Surrogate-model predictions

monoclinic HfO2, extra O atom between lattice sites in the first coordination shell of P on the O sublattice by ML-predicted HSE06 → binding energy (positive if they attract) (P_O(+3) + O_i(0) → P_O–O_i(+3)) 4.92 eV
alpha-CaF2, I_F-F_i complex by surrogate HSE06 → complex binding energy for total charge +3 2.17 eV
MgO (Fm-3m), interstitial Cl beside a Cl atom occupying an O site by estimated HSE06 → fixed-charge binding energy for Cl_O(+1) + Cl_i(-1) → Cl_O–Cl_i(0) 0.87 eV
diamond-cubic Ge (Fd-3m), single Al atom replacing Ge adjacent to C at an interstitial site by ML-estimated HSE06 → binding energy (positive if they attract) (Al_Ge(-1) + C_i(+1) → Al_Ge–C_i(0)) 0.9 eV
tetragonal SrTiO3, In on Ti's site next to Si on O's site by ML-predicted HSE06 → pair binding energy at total charge +3 0.4 eV
bixbyite Y2O3, Ga in place of one Y atom paired with a Zr_Y substitution by estimated HSE06 → binding energy (positive if they attract) (Ga_Y(0) + Zr_Y(+1) → Ga_Y–Zr_Y(+1)) 0.23 eV
diamond (carbon), boron at a substitutional site adjacent to a vanadium interstitial by estimated hybrid DFT (HSE06) → binding energy Eb (isolated defects minus complex) for neutral defects 5.25 eV
4H-SiC, one P atom in place of a host C atom with the V_Si defect as its nearest neighbour by ML-predicted HSE06 → energy lowering upon pairing, P_C(+1) + v_Si(-1) → P_C–v_Si(0) 2.44 eV
cubic CdTe, Si on the Cd sublattice in the first coordination shell of substitutional Na on the Cd site by surrogate HSE06 → binding energy (positive if they attract) (Fermi level at mid-gap) 0.69 eV
wurtzite ZnO, first-neighbour pair formed by a single S atom replacing O and an interstitial F atom by ML-estimated HSE06 → binding energy (positive if they attract) (S_O(0) + F_i(+1) → S_O–F_i(+1)) 1.62 eV
wurtzite AlN (P63mc), 1NN complex of O at an interstitial site with In at a site normally held by Al by ML-estimated HSE06 → binding energy for In_Al(0) + O_i(-2) → In_Al–O_i(-2) 0.23 eV
zinc-blende GaAs, Nb on Ga's site next to interstitial H by ML-estimated HSE06 → binding energy (positive if they attract) (Nb_Ga(0) + H_i(+1) → Nb_Ga–H_i(+1)) 0.8 eV
cuprite Cu2O, vacancy on the O site beside Al on the Cu site by ML-estimated HSE06 → pair binding energy at total charge +1 -0.1 eV
zinc-blende InP, Cd on the In sublattice paired with a single Ga atom replacing P at nearest-neighbour distance by surrogate HSE06 → binding energy (positive if they attract) (between neutral defects) 1.29 eV
alpha-Al2O3 (R-3c), Fe on Al's site next to a vacancy of Al by ML-estimated HSE06 → binding energy (positive if they attract) (Fe_Al(+1) + v_Al(+2) → Fe_Al–v_Al(+3)) -0.23 eV
α-quartz SiO2 (P3221), vacancy of O next to interstitial K by ML-estimated HSE06 → stabilization energy of the pair in v_O(0) + K_i(0) → v_O–K_i(0) 1.57 eV
cubic Sc2O3 (Ia-3), V_O-C_i complex by ML-predicted HSE06 → binding energy evaluated at mid-gap 1.36 eV
beta-Si3N4, nearest-neighbor pair of a K atom at an interstitial site and Be on the Si site by ML-HSE06 → E_B (neutral) 6.24 eV
anatase TiO2, substitutional Zn on the Ti site and Y at a site normally held by Ti side by side by ML-predicted HSE06 → stabilization energy of the pair in Y_Ti(0) + Zn_Ti(0) → Y_Ti–Zn_Ti(0) 0.63 eV
diamond cubic Si, nearest-neighbour configuration of the N_i defect and one Ni atom in an interstitial position by estimated HSE06 → energy released by the reaction N_i(+1) + Ni_i(0) → N_i–Ni_i(+1) 0.76 eV
alpha-SnO (P4/nmm), Mg substituting for Sn paired with a Mn interstitial by ML-HSE06 → binding energy for Mg_Sn(-2) + Mn_i(+2) → Mg_Sn–Mn_i(0) 1.74 eV
HfZrO4 (Pc), I_O-Si_Zr complex, an ordered alloy by surrogate HSE06 → binding energy (Fermi level at the host's own trapped hole's level) 2.03 eV
baddeleyite (ZrO2), Mo on the Zr sublattice immediately neighbouring one Cu atom in place of a host Zr atom by estimated HSE06 → stabilization energy of the pair in Cu_Zr(+1) + Mo_Zr(+2) → Cu_Zr–Mo_Zr(+3) 0.04 eV
SiGe, ordered as zinc blende (the real alloy is random), Cu_i interstitial paired with interstitial F by surrogate HSE06 → binding energy (positive if they attract) (Fermi level at the valence band's top) -0.06 eV